Estimates, from a fitted model

Columns: ML-estimated band-gap energy [eV]; ML-estimated bulk modulus [GPa]; ML-estimated thermal conductivity k [W/(cm K)]; ML-estimated Knoop hardness [GPa]; ML-estimated mean atomic volume [Å³]
In5Te0.4Sb3SnS0.6 is 0.18, 48.3, 0.0141, 2.1, 32.5
La0.07Dy1.93Zr2O7 is 4.8, 171, 0.0177, 13, 13.20
Pr3MoO6Br3 is 2.8, 75, 0.0139, 3.7, 17.48
K2Nb4O11 (R3c, #161) is 3.6, 92, 0.0207, 5.7, 14.14
Sr2Cu0.5Ni0.5Cl2O2 is 2.1, 63, 0.0235, 3.9, 17.65
CsEuNb3Cl11 is 1.7, 24.1, 0.0115, 2.1, 25.6
EuO3Zn is 2.6, 164, 0.0477, 7.9, 11.98
RbIn3Se5 is 2.1, 20.2, 0.0084, 1.5, 30.9
Cl7LaMg2Pd is 3.2, 33.4, 0.0080, 1.8, 23.9
As2Ni3Se8 is 0.72, 42.1, 0.0272, 2.3, 20.5
I41/amd TmV2BiSe8 is 0.63, 42.1, 0.0088, 2.0, 24.7
DyAgTe1.9O0.1 is 1.2, 47.6, 0.0075, 1.6, 28.2
SrLiP is 2.1, 46.4, 0.0354, 3.9, 22.0
SrCl0.8Br1.2 is 6.6, 32.1, 0.0117, 0.43, 30.1
Eu3.12Y0.88Se6 is 1.1, 63, 0.0108, 2.3, 26.2
Rb2NaFeCl6 is 2.2, 22.5, 0.0120, 1.1, 26.3